Surrogate-model predictions

When the nearest-neighbour configuration of Cu on the Zn sublattice and Ca at a site normally held by Zn in wurtzite ZnO (P63mc) is calculated with ML-predicted HSE06 (remark: shallow levels aren't counted), the transition level above valence band (+1/0) is 0.2 eV. We ran estimated HSE06 on the Sn-on-C substitution in the first coordination shell of Sn occupying one C site in 3C-SiC (F-43m) and found that its binding energy of the complex formed via Sn_C(+1) + Sn_C(+1) → Sn_C–Sn_C(+2) is 0.12 eV. When substitutional Ca on the In site and Fe occupying one In site on neighbouring sites in bixbyite In2O3 is calculated with ML-estimated HSE06, the E_B (neutral) is 0.61 eV. When C on Mg's site next to K on Mg's site in rock-salt MgO is calculated with ML-predicted HSE06 (remark: shallow levels aren't counted), the ε(+3/+2) referenced to the valence band edge is 0.11 eV. We ran ML-estimated HSE06 on Se substituting for O adjacent to Be at a site normally held by Ga in InGaZnO4 (P2/m) (an ordered alloy) and found that its binding energy with the Fermi level at mid-gap is 0.6 eV. We ran estimated r2SCAN on Au on interstitial sites carrying total charge +1 in BAs (F-43m) (zinc-blende) and found that its migration energy is 1.08 eV. We ran ML-HSE06 on Fe occupying one Hf site next to the Be_Hf substitutional defect in monoclinic HfO2 (P21/c) (remark: shallow levels aren't counted) and found that its transition level below conduction band (-1/-2) is 3.95 eV. We ran estimated HSE06 on Zn on the Sr sublattice with Mo on the Sr sublattice as its nearest neighbour in tetragonal SrTiO3 and found that its binding energy for Mo_Sr(0) + Zn_Sr(-2) → Mo_Sr–Zn_Sr(-2) is 0.23 eV. When a nearest-neighbor pair of an extra, interstitial nickel atom and sulfur substituting for oxygen in hexagonal La2O3 is calculated with ML-estimated HSE06, the binding energy (positive if they attract) (S_O(0) + Ni_i(0) → S_O–Ni_i(0)) is 0.56 eV. When a Nb_Ga substitution beside an As_N substitution in wurtzite GaN is calculated with estimated HSE06, the charge-neutral pair binding energy is 0.45 eV. When a nearest-neighbor pair of a Li atom at an interstitial site and a K_Si substitution in α-quartz SiO2 (P3221) is calculated with ML-predicted HSE06 (remark: shallow levels aren't counted), the transition level below conduction band (0/-1) is 5.45 eV. When the Cl interstitial in the first coordination shell of one K atom in place of a host Al atom in alpha-Al2O3 (R-3c) is calculated with estimated HSE06, the association energy for K_Al(-2) + Cl_i(-1) → K_Al–Cl_i(-3) is 0.02 eV.